Calculated results with some random noise added

crystal; symmetry; system; theory; remark; result
4H-SiC; -; Sc-for-Si substitution next to a vacancy on the Si sublattice; approximate HSE06 hybrid DFT; "Sc_Si–v_Si(-4) may not be converged; Sc_Si–v_Si can rearrange into a lower defect; v_Si can rearrange into a lower defect"; binding energy of the complex (positive if bound) for Sc_Si^-1 + V_Si^-3 ⇌ (Sc_Si–V_Si)^-4 -0.87 eV
ordered Hf0.5Zr0.5O2; Pc; Al-for-Zr substitution next to a Si-for-Hf substitution, ordered alloy phase; approximate HSE06 hybrid DFT; "some electrons of Al_Zr–Si_Hf(-3) may be the host's own; some electrons of Si_Hf(-2) may be the host's own"; binding energy of the complex (positive if bound) for Al_Zr^-1 + Si_Hf^-2 ⇌ (Al_Zr–Si_Hf)^-3 -0.24 eV
C; Fd-3m; Be at a substitutional site next to Be at a substitutional site; approximate HSE06 hybrid DFT; -; binding energy of the complex (positive if bound) for Be_C^-1 + Be_C^0 ⇌ (Be_C–Be_C)^-1 2.79 eV
monoclinic Ga2O3; -; S-for-O substitution next to Li at an interstitial site; approximate HSE06 hybrid DFT; "S_O–Li_i(+5) may not be converged; S_O(+4) may not be converged; the host may rearrange around S_O(+4)"; binding energy of the complex (positive if bound) for S_O^+4 + Li_i^+1 ⇌ (S_O–Li_i)^+5 -1.52 eV
bixbyite Y2O3; -; Si-for-Y substitution next to a vacancy on the Y sublattice; approximate HSE06 hybrid DFT; "the host may rearrange around Si_Y–v_Y(-4); Si_Y–v_Y(-4) may not be converged"; binding energy of the complex (positive if bound) for Si_Y^-1 + V_Y^-3 ⇌ (Si_Y–V_Y)^-4 -0.01 eV
Ge; -; C at a substitutional site next to H at an interstitial site; approximate HSE06 hybrid DFT; -; binding energy of the complex (positive if bound) for neutral pair from neutral constituents 1.82 eV
wurtzite GaN; P63mc; Cd on Ga's site next to S on N's site; approximate HSE06 hybrid DFT; -; binding energy of the complex (positive if bound) for Cd_Ga^0 + S_N^+1 ⇌ (Cd_Ga–S_N)^+1 0.17 eV
Si; -; B at a substitutional site next to Ni at an interstitial site; approximate HSE06 hybrid DFT; -; binding energy of the complex (positive if bound) for B_Si^-1 + Ni_i^0 ⇌ (B_Si–Ni_i)^-1 0.08 eV
alpha-Al2O3; R-3c; Y-for-Al substitution next to a vacancy on the O sublattice; approximate HSE06 hybrid DFT; -; binding energy of the complex (positive if bound) for Y_Al^0 + V_O^0 ⇌ (Y_Al–V_O)^0 0.28 eV
monoclinic HfO2; P21/c; Ta on Hf's site next to interstitial N; approximate HSE06 hybrid DFT; "Ta_Hf–N_i(-2) can rearrange into a lower defect; Ta_Hf–N_i can rearrange into a lower defect; N_i(-3) can rearrange into a lower defect; the host may rearrange around N_i(-3); N_i can rearrange into a lower defect"; binding energy of the complex (positive if bound) for Ta_Hf^+1 + N_i^-3 ⇌ (Ta_Hf–N_i)^-2 1.17 eV
wurtzite AlN; P63mc; vacancy of N next to interstitial H; approximate HSE06 hybrid DFT; the atom fills the vacancy; binding energy of the complex (positive if bound) for V_N^+1 + H_i^+1 ⇌ (V_N–H_i)^+2 1.37 eV
hexagonal La2O3; P-3m1; N on O's site next to Si on La's site; approximate HSE06 hybrid DFT; "N_O–Si_La(+5) may not be converged; N_O(+4) may not be converged"; binding energy of the complex (positive if bound) for N_O^+4 + Si_La^+1 ⇌ (N_O–Si_La)^+5 0.92 eV
2H-WSe2; -; Mo-for-W substitution next to H at an interstitial site; approximate HSE06 hybrid DFT; -; binding energy of the complex (positive if bound) for neutral pair from neutral constituents 0.3 eV
InGaZnO4; P2/m; Zn-on-Ga antisite defect next to H at an interstitial site, ordered alloy phase; approximate HSE06 hybrid DFT; -; binding energy of the complex (positive if bound) for Zn_Ga^0 + H_i^+1 ⇌ (Zn_Ga–H_i)^+1 0.15 eV
ZnSe; -; N-for-Se substitution next to H at an interstitial site; approximate HSE06 hybrid DFT; -; binding energy of the complex (positive if bound) for neutral pair from neutral constituents 4.48 eV
monoclinic ZrO2; P2_1/c; Ga-for-Zr substitution next to a Ge-for-Zr substitution; approximate HSE06 hybrid DFT; "the host may rearrange around Ga_Zr–Ge_Zr(+2); the host may rearrange around Ga_Zr(+1)"; binding energy of the complex (positive if bound) for Ga_Zr^+1 + Ge_Zr^+1 ⇌ (Ga_Zr–Ge_Zr)^+2 0.31 eV
zinc-blende InP; F-43m; Mg on In's site next to a vacancy of P; approximate HSE06 hybrid DFT; -; binding energy of the complex (positive if bound) for Mg_In^-1 + V_P^+1 ⇌ (Mg_In–V_P)^0 0.85 eV
hexagonal BN; -; B-on-N antisite defect next to an O-for-N substitution; approximate HSE06 hybrid DFT; -; binding energy of the complex (positive if bound) for Fermi level at the conduction band minimum 1.18 eV
tetragonal rutile SnO2; -; N-for-O substitution next to a vacancy on the O sublattice; approximate HSE06 hybrid DFT; -; binding energy of the complex (positive if bound) for N_O^0 + V_O^+2 ⇌ (N_O–V_O)^+2 -0.31 eV
zinc-blende Si0.5Ge0.5; -; Sn-for-Ge substitution next to F at an interstitial site, ordered alloy phase; approximate HSE06 hybrid DFT; "Sn_Ge(0) can rearrange into a lower defect; F_i can rearrange into a lower defect"; binding energy of the complex (positive if bound) for Sn_Ge^0 + F_i^-1 ⇌ (Sn_Ge–F_i)^-1 0.19 eV
wurtzite ZnO; P63mc; Na on Zn's site next to Na on Zn's site; approximate HSE06 hybrid DFT; a level of Na_Zn may be missing; binding energy of the complex (positive if bound) for Na_Zn^-1 + Na_Zn^-1 + h⁺ ⇌ (Na_Zn–Na_Zn)^-1 0.61 eV
ZrSiO4; I41/amd; Al on Si's site next to P on Si's site; approximate HSE06 hybrid DFT; -; binding energy of the complex (positive if bound) for neutral pair from neutral constituents 4.87 eV
beta-Si3N4; P6_3/m; C-for-N substitution next to a P-for-Si substitution; approximate HSE06 hybrid DFT; -; binding energy of the complex (positive if bound) for C_N^+1 + P_Si^+1 ⇌ (C_N–P_Si)^+2 -0.32 eV
rutile GeO2; -; Al-for-Ge substitution next to a Si-for-Ge substitution; approximate HSE06 hybrid DFT; -; binding energy of the complex (positive if bound) for Al_Ge^0 + Si_Ge^0 ⇌ (Al_Ge–Si_Ge)^0 0.05 eV
cuprite Cu2O; -; N-for-O substitution next to a vacancy on the O sublattice; approximate HSE06 hybrid DFT; -; binding energy of the complex (positive if bound) for N_O^0 + V_O^0 ⇌ (N_O–V_O)^0 0.24 eV
alpha-quartz SiO2; -; C-for-Si substitution next to a Sn-for-Si substitution; approximate HSE06 hybrid DFT; the host may rearrange around C_Si–Sn_Si(-2); binding energy of the complex (positive if bound) for C_Si^0 + Sn_Si^-1 + e⁻ ⇌ (C_Si–Sn_Si)^-2 2.79 eV
2H-MoS2; P63/mmc; Cl on S's site next to N on S's site; approximate HSE06 hybrid DFT; -; binding energy of the complex (positive if bound) for Cl_S^+1 + N_S^-1 ⇌ (Cl_S–N_S)^0 0.86 eV
anatase TiO2; -; Al-for-Ti substitution next to a Mg-for-Ti substitution; approximate HSE06 hybrid DFT; -; binding energy of the complex (positive if bound) for Al_Ti^-1 + Mg_Ti^-2 ⇌ (Al_Ti–Mg_Ti)^-3 -0.11 eV